Q: What does ML-r2SCAN+rVV10 with HSE06 band edges give for Fm-3m CaO(100) on I4mm BaSrTi2O6(110) [perovskite (100)]?
A: The valence band step from the substrate to the film is 0.05 eV.

Task: estimate the ML-r2SCAN+rVV10 with HSE06 band edges result for Cmcm AgCuS(100) on I-42d AgAlS2(101).
Answer: valence band step from the substrate to the film 1.16 eV

Q: What does ML-r2SCAN+rVV10 with HSE06 band edges give for AlAs (110) [F-43m] with a La2Zr2O7 (110) [Fd-3m] overlayer?
A: The valence band step from the substrate to the film is -2.71 eV.

Task: estimate the ML-r2SCAN+rVV10 with HSE06 band edges result for P-3m1 CaMg2Sb2(0001) on Immm Sr2PdO3(001).
Answer: valence band step from the substrate to the film 1.74 eV

Task: estimate the ML-r2SCAN+rVV10 with HSE06 band edges result for ScAlN2 (110) [Pmc2_1] [wurtzite (10-10)] with a SrF2 (111) [Fm-3m] overlayer.
Answer: valence band step from the substrate to the film -4.73 eV

Task: estimate the ML-r2SCAN+rVV10 with HSE06 band edges result for LiO (10-10) [P6_3/mmc] with a BaMg2Sb2 (0001) [P-3m1] overlayer.
Answer: valence band step from the substrate to the film 2.39 eV

Q: What does ML-r2SCAN+rVV10 with HSE06 band edges give for AgAlSe2 (110) [I-42d] with a CuAlSe2 (110) [I-42d] overlayer?
A: The valence band step from the substrate to the film is 0.48 eV.

Task: estimate the ML-r2SCAN+rVV10 with HSE06 band edges result for MoS2 (0001) [P6_3/mmc] with a Cu2ZnSiTe4 (001) [I-42m] overlayer.
Answer: valence band step from the substrate to the film 0.97 eV

Task: estimate the ML-r2SCAN+rVV10 with HSE06 band edges result for WSe2 (0001) [P6_3/mmc] with an AgInO2 (01-12) [R-3m] overlayer.
Answer: valence band step from the substrate to the film -0.79 eV

Q: What does ML-r2SCAN+rVV10 with HSE06 band edges give for InGaSb2 (100) [P-4m2] [zincblende (110)] with a CaS (100) [Fm-3m] overlayer, fit 2?
A: The valence band step from the substrate to the film is -1.76 eV.

Q: What does ML-r2SCAN+rVV10 with HSE06 band edges give for MgO (100) [Fm-3m] with a CsPbBr3 (100) [Pm-3m] overlayer?
A: The valence band step from the substrate to the film is 1.48 eV.

Q: What does ML-r2SCAN+rVV10 with HSE06 band edges give for Pnma Mg2SiO4(100) on Pnnm CaBr2(010), fit 2?
A: The valence band step from the substrate to the film is -0.64 eV.